Surrogate-model predictions

| formula | functional | remark | work of separation [J/m²] |
|---|---|---|---|
| cubic Cu3Au (111)/tetragonal BaAu2O4 (110) | ML-r2SCAN+rVV10 | this method failed a lab check: work of separation | 1.6 |